Calculated results with some random noise added

crystal  space group  system  theory  remark  result
zinc-blende GaSb  F-43m  Zn on Ga's site next to a vacancy of Sb  approximate hybrid DFT (HSE06)  v_Sb can rearrange into a lower defect  association energy (isolated defects minus complex) for neutral pair from neutral constituents 0.83 eV
alpha-Al2O3  R-3c  Ga on Al's site next to Si on Al's site  approximate hybrid DFT (HSE06)  some electrons of Ga_Al–Si_Al(-3) may be the host's own  (-/3-) CTL above the VBM 7.67 eV
zincblende silicon carbide  -  N(C)-N(C) pair  approximate hybrid DFT (HSE06)  -  association energy (isolated defects minus complex) for (N(C)-N(C))^•• from N(C)^• + N(C)^• -0.69 eV
sinoite (disilicon dinitride oxide)  -  V(N)-C(N) pair  approximate hybrid DFT (HSE06)  C_N–v_N(+1) can rearrange into a lower defect; C_N–v_N can rearrange into a lower defect  (2+/+) CTL above the VBM 0.34 eV
ordered Hf0.5Zr0.5O2  Pc  V(O)-Ta(Hf) pair, atomically ordered alloy  approximate hybrid DFT (HSE06)  -  (2-/3-) CTL above the VBM 4.84 eV
c-silicon  -  Te(Si)-S(Si) pair  approximate hybrid DFT (HSE06)  -  association energy (isolated defects minus complex) for (S(Si)-Te(Si))^× from S(Si)^× + Te(Si)^× 2.14 eV
ferroelectric orthorhombic hafnium oxide  -  Ti(Hf)-Si(Hf) pair  approximate hybrid DFT (HSE06)  Si_Hf–Ti_Hf(-4) may not be converged  (3-/4-) CTL above the VBM 5.45 eV
wurtzite GaN  P63mc  S on N's site next to interstitial N  approximate hybrid DFT (HSE06)  -  association energy (isolated defects minus complex) for neutral pair from neutral constituents 1.07 eV
beta-Ga2O3  C2/m  Be on Ga's site next to Fe on Ga's site  approximate hybrid DFT (HSE06)  -  association energy (isolated defects minus complex) for (Be(Ga)-Fe(Ga))^• from Be(Ga)^× + Fe(Ga)^• 0.48 eV
zinc-blende InP  F-43m  Cd on In's site next to S on P's site  approximate hybrid DFT (HSE06)  -  association energy (isolated defects minus complex) for (Cd(In)-S(P))^× from Cd(In)′ + S(P)^• 0.2 eV
hexagonal lanthanum oxide  -  O(i) center  approximate hybrid DFT (HSE06)  -  (0/2-) CTL above the VBM 2.24 eV
Au  Fm-3m  B migration by the interstitial mechanism, fcc  approximate DFT (r2SCAN)  -  three-dimensional migration energy 0.89 eV
cubic boron arsenide  F-43m  As(B)-As(B) pair  approximate hybrid DFT (HSE06)  -  (+/0) CTL above the VBM 1.03 eV
cubic indium oxide  -  Zr(In)-Zn(In) pair  approximate hybrid DFT (HSE06)  -  (2+/+) CTL above the VBM 0.62 eV
monoclinic zirconia  -  Ta(Zr)-Al(Zr) pair  approximate hybrid DFT (HSE06)  -  acceptor ionization energy (0/-) 4.36 eV
diamond-cubic Ge  Fd-3m  S on Ge's site next to a vacancy of Ge  approximate hybrid DFT (HSE06)  -  (-/2-) CTL above the VBM 0.68 eV
boron nitride  P6_3/mmc  Ga(i) diffusion, hexagonal, charge state +1  approximate DFT (r2SCAN)  -  energy barrier for migration within the (0 0 1) plane 0.04 eV
hafnon (hafnium silicate)  -  Y(Hf)-F(O) pair  approximate hybrid DFT (HSE06)  -  association energy (isolated defects minus complex) for (F(O)-Y(Hf))^• from F(O)^• + Y(Hf)^× 0.03 eV
zinc selenide  F-43m  Ga(i) diffusion, zinc-blende, charge state +1  approximate DFT (r2SCAN)  -  three-dimensional migration energy 0.73 eV
wurtzite zinc oxide  P6_3mc  Sn(Zn)-Sn(Zn) pair  approximate hybrid DFT (HSE06)  -  association energy (isolated defects minus complex) for neutral pair from neutral constituents 0.38 eV
β-silicon nitride  P6_3/m  Ti(Si)-B(Si) pair  approximate hybrid DFT (HSE06)  -  association energy (isolated defects minus complex) for EF at the CBM -0.53 eV
strontium titanate  I4/mcm  Ga(i) diffusion, tetragonal, charge state +3  approximate DFT (r2SCAN)  -  three-dimensional migration energy 0.12 eV
2H-tungsten diselenide  -  V(Se)-P(Se) pair  approximate hybrid DFT (HSE06)  P_Se–v_Se(-2) has its parts in two layers  association energy (isolated defects minus complex) for EF at the CBM -0.08 eV
cubic Y2O3  Ia-3  Ca on Y's site next to a vacancy of Y  approximate hybrid DFT (HSE06)  the host may rearrange around Ca_Y–v_Y(0)  association energy (isolated defects minus complex) for neutral pair from neutral constituents 0.47 eV